Output of a DFT surrogate for real and hypothetical materials:

Zr2Ba2Si2GeO12 (space group No. 5) | ML-DFT-r2SCAN | average electron effective mass 1.99 mₑ